Task: estimate the ML-r²SCAN result for RbNaThCl₆ (space group P3̄1c).
Answer: electronic permittivity by r2SCAN 2.45

Task: estimate the ML-HSE result for Rb₂InAgAsIrS₅ (space group P1).
Answer: electronic permittivity 5.28

Task: estimate the ML-r²SCAN result for Ba₆CaZr(BO₃)₆ (space group R3̄).
Answer: electronic permittivity 3.21

Task: estimate the ML-HSE result for Lu₂YN₃ (space group P3̄m1).
Answer: electronic permittivity 8.3

Q: What does ML-r²SCAN give for MgAl₃GeN₅ (space group C222₁)?
A: The electronic permittivity by r2SCAN is 4.44.

Task: estimate the ML-r2SCANh result for BeGa₂Te₄ (space group I4̄).
Answer: electronic permittivity 8.4

Q: What does ML-r²SCAN give for green phase BaTm₂CuO₅?
A: The electronic permittivity by r2SCAN is 4.64.

Q: What does ML-r2SCAN and r2SCAN+rVV10 give for ReS₃F (space group P2/c)?
A: The electronic permittivity is 6.07.

Q: What does ML-r²SCAN give for Sr₆Zr₅TiO₁₈ (space group C2/m)?
A: The electronic permittivity by r2SCAN is 4.48.

Task: estimate the ML-r²SCAN result for CuMg₁₄AlO₁₆ (space group P2/c).
Answer: electronic permittivity 3.20

Q: What does ML-r²SCAN give for ZnInGaS₄ (space group I4̄)?
A: The electronic permittivity is 5.44.

Q: What does ML-r2SCAN and r2SCAN+rVV10 give for AgCdBiTe₃ (space group Cm)?
A: The electronic permittivity is 12.9.